Surrogate-model predictions

compound & functional & work of separation [J/m²] \\
\hline
AuBr(001)/CoCr$_2$O$_4$(100) junction & surrogate r2SCAN+rVV10 & 0.36 \\
TaN(10$\bar{1}$1) [P$\bar{6}$2m]/YB$_{12}$(100) junction & surrogate r2SCAN+rVV10 & 3.28 \\